Estimates for ideal, clean interfaces

Task: estimate the surrogate r2SCAN+rVV10 result for tetragonal Sr2ZnN2(001) with a monoclinic Pt3Si(10-1) overlayer (remark: this method failed a lab check: work of separation).
Answer: interfacial work of separation 2.07 J m⁻²

Q: What does surrogate r2SCAN+rVV10 give for rhombohedral Ba2PCl(0001) with an ε-ZnO2H2(010) overlayer?
A: The interfacial work of separation is 0.89 J m⁻².

Task: estimate the surrogate r2SCAN+rVV10 result for the interface between Sn(100) and WSi2(110) (remark: this method has passed no lab check, and failed one on pairs that react).
Answer: interfacial work of separation 1.76 J m⁻²

Q: What does surrogate r2SCAN+rVV10 give for rhombohedral NaHoS2(10-14) with a bcc Na(110) overlayer (remark: this method failed a lab check: work of separation)?
A: The interfacial work of separation is 0.65 J m⁻².

Q: What does surrogate r2SCAN+rVV10 give for P-3m1 Ni2In3(10-10) on P-6m2 WN(0001)?
A: The interfacial work of separation is 3.83 J m⁻².

Task: estimate the surrogate r2SCAN+rVV10 result for R-3m CuGaO2(01-12) on P4/nmm PrOBr(001).
Answer: interfacial work of separation 0.38 J m⁻²

Task: estimate the surrogate r2SCAN+rVV10 result for cubic SrO(100) with a hexagonal Pt2Si3(10-10) overlayer (remark: this method failed a lab check: work of separation).
Answer: interfacial work of separation 1.16 J m⁻²

Task: estimate the surrogate r2SCAN+rVV10 result for Im-3m Ta(111) on Fm-3m SrF2(110) (remark: this method failed a lab check: work of separation).
Answer: interfacial work of separation 1.11 J m⁻²

Q: What does surrogate r2SCAN+rVV10 give for tetragonal Rb2HgO2(001) with a hexagonal CdS(10-10) overlayer?
A: The interfacial work of separation is 0.28 J m⁻².

Task: estimate the surrogate r2SCAN+rVV10 result for cubic V3Ge(111) with a trigonal Sb2Te(0001) overlayer.
Answer: interfacial work of separation 2.52 J m⁻²

Q: What does surrogate r2SCAN+rVV10 give for Fd-3m YRh2(110) on Fd-3m Ca2Nb2O7(110) (remark: this method failed a lab check: work of separation)?
A: The interfacial work of separation is 1.34 J m⁻².

Task: estimate the surrogate r2SCAN+rVV10 result for Fm-3m MgSe(100) on Pm-3m CsAu(100).
Answer: interfacial work of separation 0.43 J m⁻²

Q: What does surrogate r2SCAN+rVV10 give for rock-salt TbAs(100) with a tetragonal BaNb7O9(001) overlayer?
A: The interfacial work of separation is 1.7 J m⁻².

Q: What does surrogate r2SCAN+rVV10 give for Im-3m Fe(100) on I4/mcm Ni2B(211)?
A: The interfacial work of separation is 4.09 J m⁻².

Q: What does surrogate r2SCAN+rVV10 give for rhombohedral InF3(11-20) with a hexagonal TaS2(0001) overlayer (remark: this method failed a lab check: work of separation)?
A: The interfacial work of separation is 0.24 J m⁻².

Q: What does surrogate r2SCAN+rVV10 give for hexagonal LaZn5(10-10) with a β-Mo2N(100) overlayer?
A: The interfacial work of separation is 2.84 J m⁻².